# Values estimated by a neural network for real and hypothetical materials (not calculations)

ML-DFT (r2SCAN) run on CaAgWAu [F-43m] finished: states at the Fermi level = 0.47 per eV per atom
ML-DFT (r2SCAN) run on NiIrGa2 [P4/mmm] finished: states at the Fermi level = 0.34 per eV per atom
ML-DFT (r2SCAN) run on YPd7 [Fm-3m] finished: states at the Fermi level = 1.0 per eV per atom
ML-DFT (r2SCAN) run on Ca2CrAu2 [C2/m] finished: states at the Fermi level = 0.46 per eV per atom
ML-DFT (r2SCAN) run on Pd8AuTe2 [C2/m] finished: states at the Fermi level = 0.45 per eV per atom
ML-r2SCAN+rVV10 run on ZnNiSn2Te8RuAu [R-3m] finished: states at the Fermi level = 0.39 per eV per atom
ML-DFT (r2SCAN) run on LaIrGa4 [Pmma] finished: states at the Fermi level = 0.22 per eV per atom
ML-DFT (r2SCAN) run on Sr6Hf3Mg7N9 [Pm] finished: states at the Fermi level = 0.15 per eV per atom
ML-DFT (r2SCAN) run on Ca2FeCu3Ge4 [P-4m2] finished: states at the Fermi level = 0.38 per eV per atom
ML-DFT (r2SCAN) run on Co2Ru [Cmcm] finished: states at the Fermi level = 0.9 per eV per atom
ML-DFT (r2SCAN) run on Sr2Pd4GaSe3 [P-4m2] finished: states at the Fermi level = 0.52 per eV per atom
ML-DFT (r2SCAN) run on Ca3NiIr2Ge3 [P-62m] finished: states at the Fermi level = 0.47 per eV per atom
ML-DFT (r2SCAN) run on Sc2Ni3In5 [Cmc21] finished: states at the Fermi level = 0.50 per eV per atom
ML-DFT (r2SCAN) run on La2Hf12Al13Ga4Pd2 [Pmmm] finished: states at the Fermi level = 0.47 per eV per atom
ML-r2SCAN+rVV10 run on Sr2SnSbCo [P21/m] finished: states at the Fermi level = 0.35 per eV per atom
ML-DFT (r2SCAN) run on Y3RuN [Cmcm] finished: states at the Fermi level = 0.53 per eV per atom
ML-DFT (r2SCAN) run on Sr2Rh2Zn15 [R-3m] finished: states at the Fermi level = 0.36 per eV per atom
ML-DFT (r2SCAN) run on MnAl12Ag5Pd9Rh3 [Cm] finished: states at the Fermi level = 0.30 per eV per atom
ML-DFT (r2SCAN) run on Fe6P3As2Te [C2/m] finished: states at the Fermi level = 0.33 per eV per atom
ML-DFT (r2SCAN) run on Sr2Pt4GaZr3 [Im-3m] finished: states at the Fermi level = 0.67 per eV per atom
ML-DFT (r2SCAN) run on CrZn [Cmmm] finished: states at the Fermi level = 0.28 per eV per atom
ML-DFT (r2SCAN) run on HfZr4Ru [P-3m1] finished: states at the Fermi level = 0.9 per eV per atom
ML-DFT (r2SCAN) run on Sc2Hf2Ir3 [R-3m] finished: states at the Fermi level = 0.34 per eV per atom
ML-DFT (r2SCAN) run on Ir4Pt5Al [P4/mmm] finished: states at the Fermi level = 1.1 per eV per atom
ML-r2SCAN+rVV10 run on Zn2GaSb6 [P-62m] finished: states at the Fermi level = 0.37 per eV per atom
ML-DFT (r2SCAN) run on CaCeAl7Pd9 [I41/acd] finished: states at the Fermi level = 0.46 per eV per atom
ML-DFT (r2SCAN) run on MgMn3Rh3Ir4 [P-6m2] finished: states at the Fermi level = 0.7 per eV per atom
ML-DFT (r2SCAN) run on SmNiGa [Pnma] finished: states at the Fermi level = 0.63 per eV per atom
ML-r2SCAN+rVV10 run on Y8Ge3BiTe4 [R-3m] finished: states at the Fermi level = 0.18 per eV per atom
ML-DFT (r2SCAN) run on Ba4In3 [R-3m] finished: states at the Fermi level = 0.64 per eV per atom
ML-DFT (r2SCAN) run on Mn2NiRh5 [I4/mmm] finished: states at the Fermi level = 1.0 per eV per atom
ML-DFT (r2SCAN) run on Cr2Co3Ir3 [Pmmm] finished: states at the Fermi level = 0.71 per eV per atom